Read every value below as a machine-learned estimate of what the stated method would give, not as a calculation or measurement. Some random noise has been added.

For the Au(001)/tugarinovite-structured MoO₂(010) junction incorporating 6.8 sulfur atoms per square nanometre (remark: not checked against measurements), the relaxed work of separation (impurity left on the energetically preferred surface) expected from ML-estimated r2SCAN meta-GGA is 0.1 J m⁻².
For a pair made of an Y substitutional and a Nb interstitial defect in α-germanium, the ML-estimated HSE06 hybrid DFT binding energy (positive if they attract) (between neutral defects) is about 2.3 eV.
The value we adopt for the ML-estimated HSE06 hybrid DFT E_bind (positive means attraction) for neutral pair from neutral constituents of a Cl substitutional on Se neighboring a Sb substitutional on Se (Cl(Se)–Sb(Se)) in zinc-blende ZnSe (F-43m) is about 2.2 eV.
The best-site segregation energy obtained with ML-estimated r2SCAN meta-GGA for gallium on a host lattice site at the buried interface of TiIr-covered Si(110) (remark: an idealized interface) is -0.84 eV.
Our ML-estimated HSE06 hybrid DFT estimate of the binding energy for neutral pair from neutral constituents (energy cost of separating the pair) for the Si_C–Ru_i pair in diamond (C) is 0.29 eV.
Question: For the Nb_i defect at the boundary between Si(111) and a film of CoSi (FeSi type) (remark: an idealized interface), what is the interfacial segregation energy in ML-estimated r2SCAN meta-GGA? Answer: -2.3 eV.
With the ML-estimated r2SCAN meta-GGA functional, the dopant segregation energy (best interface site relative to the semiconductor interior, negative if the interface is preferred) for carbon occupying one Si site in the interfacial region of CuAl₂/Si(001) (remark: an idealized interface) works out to -0.5 eV.
The ML-estimated r2SCAN meta-GGA functional places the segregation energy (minimum dopant energy over interface sites minus its energy within the semiconductor) for a single magnesium atom replacing Si at the Si(110) face beneath a layer of ErSi (remark: an idealized interface) at -2.3 eV.
Evaluating the overall binding energy for a vacancy whose nearest neighbours include three Be and one Sn in silicon (Si) (remark: all defects neutral) with ML-estimated HSE06 hybrid DFT gives 5.5 eV.
ML-estimated r2SCAN meta-GGA puts the dopant segregation energy for the Ca₅Ge₃/Si(001) interface with the magnesium-on-Si substitution (remark: an idealized interface) at about -2.6 eV.
In the ML-estimated r2SCAN meta-GGA description of anti-CdI2-structured Ta₂C(0001) covered first with sulfur at a coverage of 1/3 ML and then with Ir(111) (remark: not checked against measurements), the relaxed work of separation (cost per unit area of detaching the film, with the impurity on the more favourable face) is about 1.2 J m⁻².
If you need the neutral binding energy (referenced to the two isolated neutral defects, positive if pairing is favoured) for the nearest-neighbour configuration of substitutional manganese on the Mo site and a vacancy on the S sublattice in monolayer MoS₂, ML-estimated HSE06 hybrid DFT gives 2.4 eV.
Density functional theory with ML-estimated HSE06 hybrid DFT puts the vacancy-dopant cluster binding energy (amount by which the neutral cluster lies below all its isolated neutral parts) for a cluster of three Sb and one Al substituted next to a vacancy in diamond-cubic Ge (Fd-3m) at 5.1 eV.
